Machine-learning estimates, not calculations

We ran ML-r2SCAN+rVV10 on molybdenum(100) (Im$\bar{3}$m) on Nb$_2$B$_3$(111) (Cmcm) and found that its work of separation is 4.63 J/m². We ran ML-r2SCAN+rVV10 on copper scandium oxide (10$\bar{1}$0) (P6$_3$/mmc) on MgAl$_2$C$_2$(0001) (P$\bar{3}$m1) and found that its work of separation is 1.24 J/m². When vanadium aluminum carbide (0001) (P6$_3$/mmc) on hafnium germanate (001) (I4$_1$/a) is calculated with ML-r2SCAN+rVV10 (remark: this method failed a lab check: work of separation), the work of separation is 3.31 J/m². When Nb$_4$N$_5$(100) (I4/m) on lithium(100) (Im$\bar{3}$m) is calculated with ML-r2SCAN+rVV10, the work of separation is 2.59 J/m². When tungsten(100) (Im$\bar{3}$m) on TaIr$_3$(100) (Pm$\bar{3}$m) is calculated with ML-r2SCAN+rVV10, the work of separation is 6.17 J/m². We ran ML-r2SCAN+rVV10 on vanadium(111) (Im$\bar{3}$m) on scandium trialuminide (111) (Pm$\bar{3}$m) and found that its work of separation is 3.34 J/m². We ran ML-r2SCAN+rVV10 on indium niobate (010) (P2/c) on Ag$_2$BaSnS$_4$(001) (I222) and found that its work of separation is 0.6 J/m². We ran ML-r2SCAN+rVV10 on cobalt disilicide (111) (Fm$\bar{3}$m) on Ba$_3$SnO(100) (Pm$\bar{3}$m) and found that its work of separation is 1.88 J/m². When InGaO$_3$(11$\bar{2}$0) (P6$_3$/mmc) on bismuth vanadate (010) (Pbcn) is calculated with ML-r2SCAN+rVV10, the work of separation is 0.68 J/m². When carbon(0001) (P6$_3$/mmc) on Ca$_2$PI(10$\bar{1}$4) (R$\bar{3}$m) is calculated with ML-r2SCAN+rVV10 (remark: this method failed a lab check: work of separation), the work of separation is 0.22 J/m². We ran ML-r2SCAN+rVV10 on silver subfluoride (10$\bar{1}$0) (P$\bar{3}$m1) on aluminum antimonide (110) (F$\bar{4}$3m) (remark: this method failed a lab check: work of separation) and found that its work of separation is 1.28 J/m². When neodymium orthoborate (101) (Pnma) on Sr$_4$As$_2$O(001) (I4/mmm) is calculated with ML-r2SCAN+rVV10, the work of separation is 1.15 J/m².